Estimates for ideal, clean interfaces

Crystal & Theory & Remark & Result \\
\hline
film of Pb(001) on Ca-terminated CaZrO3(010) & surrogate r2SCAN+rVV10 & this method failed a lab check: a work of adhesion's change between two substrates & ideal work of separation (W_sep) 0.55 J/m² \\
Fm-3m TiN(100) deposited on P4/nmm TaMoN(001) & surrogate r2SCAN+rVV10 & - & separation work 3.69 J/m² \\